Surrogate-model predictions

4H-SiC, nearest-neighbour pair of the N interstitial and the Cl interstitial by ML-HSE06 -> binding energy of the complex formed via Cl_i(+1) + N_i(+1) → Cl_i–N_i(+2) 0.96 eV
monoclinic HfO2 (P21/c), Mg on Hf's site next to Se on O's site by surrogate HSE06 -> binding energy with pair and constituents neutral 3.29 eV
β-Ga2O3 (C2/m), complex of a P atom occupying an O site and a Be atom at an interstitial site by ML-estimated HSE06 -> neutral binding energy 2.65 eV